| formula | functional | remark | mass density ρm [g/cm3] |
|---|---|---|---|
| a-Ge19Se61S20 | ML-r2SCAN+rVV10 | a learned potential made the glass | 3.75 |
| amorphous 68.1Al2O3·16.8CaO·15.1SiO2 | ML-r2SCAN+rVV10 | a learned potential made the glass | 3.03 |
| amorphous Nb50Al26Si24 oxide | ML-r2SCAN+rVV10 | a learned potential made the glass | 3.52 |
| amorphous Ti38Hf39Al23 oxide | ML-r2SCAN+rVV10 | a learned potential made the glass | 6.21 |
| amorphous 73.1Ta2O5·12Ga2O3·14.8HfO2 | ML-r2SCAN+rVV10 | a learned potential made the glass | 7.38 |
| a-Ge38As5Te57 | ML-r2SCAN+rVV10 | a learned potential made the glass | 5.43 |
| amorphous Te23Ge18P24Se35 | ML-r2SCAN+rVV10 | a learned potential made the glass | 4.35 |
| Ca65Sr22W13 metallic glass | ML-r2SCAN | a learned potential made the glass | 2.67 |